Source of all values: a machine-learned model estimating the named method's output, not calculations or measurements. Some random noise has been added.

Turning to interstitial Pd in the interfacial region of Nb3In/Si(111) (remark: an idealized interface), the estimated r2SCAN segregation energy amounts to about -2.2 eV.
If estimated r2SCAN is used for HfO2(111) (baddeleyite type) covered first with 6.2 atoms of S per square nanometre and then with Cr(110) (remark: not checked against measurements), the resulting work of separation (relaxed separated slabs minus the joined interface, per unit area, with the impurity on its preferred side) is 0.1 J m⁻².
The value we adopt for the estimated r2SCAN relaxed separation work of Rh(111) on FeSi-type CoSi(001) with 5.2e14 atoms/cm² of Al where the two meet (remark: not checked against measurements) is 2.6 J m⁻².
Modelling Se on Si's site next to interstitial Zn in zinc-blende SiGe (F-43m, an ordered alloy) with estimated HSE06, one finds that the binding energy of the complex (energy cost of separating the pair) for neutral defects is about 1.3 eV.
Within estimated r2SCAN+rVV10, the interfacial work of separation for Ru(0001) on O-terminated delafossite-type PdCoO2(0001) with O impurities at 1.0e15 cm⁻² between them (remark: this method has passed no lab check, and failed one on pairs that react) comes to 0.34 J m⁻².
The estimated HSE06 data give the defect binding energy (pair and separate parts all uncharged, positive means bound) for the Sc adatom as a nearest neighbour of the C_S substitutional defect in ML MoS2 as 3.6 eV.
Note on a nickel–scandium defect pair ($\mathrm{Ni_{Sc}}$–$\mathrm{Sc_{i}}$) in cubic Sc$_2$O$_3$: association energy for neutral defects (> 0 is attractive) with estimated HSE06 is about 4.7 eV.
The predicted energy of segregation (dopant at the optimal interface site minus dopant in the semiconductor) for the Hf_i defect placed at the alpha-FeSi2-on-Ge(100) interface (remark: an idealized interface), using estimated r2SCAN, is -3.71 eV.
Q: What is the estimated r2SCAN film-substrate work of separation (including relaxation, with the impurity remaining on the surface where it is more stable) for Nb(110) on ζ-Fe2N-type V2C(111) with Al at 12.3 atoms per nm² where the two meet (remark: not checked against measurements)? A: 3.3 J m⁻².
Estimated r2SCAN | the NiAl(110)/rock salt-type NbN(001) junction incorporating H at an areal density of 10.3 nm^-2 (remark: not checked against measurements) | relaxed work of separation (impurity left on the energetically preferred surface) | about 0.5 J m⁻²
In this work, the dopant segregation energy for Sn at a site normally held by Si at the SiGe(100) face beneath a layer of EuSi2 (remark: an idealized interface) at the estimated r2SCAN level is -0.56 eV.
The E_bind (neutral pair from neutral constituents, energy cost of separating the pair) that estimated HSE06 assigns to Br replacing Si complexed with Ga replacing Ge in zinc-blende SiGe (an ordered alloy) is about 1.7 eV.
For reference, the estimated r2SCAN relaxed work of separation (impurity left on the energetically preferred surface) for Ag(111) on scheelite-type CaMoO4(112) with 8.1 C atoms per square nanometre trapped beneath the film (remark: not checked against measurements) is about 0.04 J m⁻².
Going by estimated HSE06, the pair binding energy (neutral defects, positive = bound) for La on Si's site next to Sb on Ge's site in zinc-blende SiGe (F-43m, an ordered alloy) should be 1.8 eV.
Entry for interstitial Hf in the interfacial region of Nb3Rh (relaxed from COD 1538197)/Si(100) (remark: an idealized interface): estimated r2SCAN interface segregation energy (lowest-energy interface site minus semiconductor bulk site) = about -2.8 eV.
Within estimated HSE06, the pair stabilization energy (energy saved by combining two neutral defects into a neutral complex) for a complex of Mn substituting for W and the S vacancy at nearest-neighbour separation in ML WS2 comes to 1.5 eV.
